Estimates for ideal, clean interfaces

Q: What does ML-predicted r²SCAN+rVV10 give for cubic Pd(110) on a rhombohedral TlErS2(0001) substrate (remark: this method failed a lab check: work of separation)?
A: The interface separation energy is 1.38 J m⁻².